Calculated results with some random noise added

magnesium oxide, pair made of Ti on the Mg site and the O vacancy
functional: approximate HSE06 hybrid DFT
E$_{b}$ for Ti$_{Mg}^{0}$ + V$_{O}^{0}$ -> (Ti$_{Mg}$–V$_{O}$)$^{0}$ (> 0 is attractive): 0.17 eV